amorphous In44Ga28Y14Mo14 oxide by ML-r2SCAN with HSE06's shift (remark: a learned potential made the glass; this method failed a lab check) => estimated Tauc gap 3.48 eV
tetragonal CuMg₂InS₄ (I-42m) by ML-DFT-r2SCAN => electronic permittivity by r2SCAN 5.41
orthorhombic ScGdN₄(100) (Cmmm) by ML-DFT-r2SCAN => adsorption energy of N by r2SCAN 0.86 eV
monoclinic ordered SrSi₀.₅Sn₀.₅O₃ (C2/c) by ML-DFT-r2SCAN => shear modulus 66 GPa